At the ML-r2SCAN+rVV10 level, rhombohedral LiPb(11-20)/cubic GaSb(110) (remark: this method failed a lab check) shows a separation work of 0.88 J m⁻².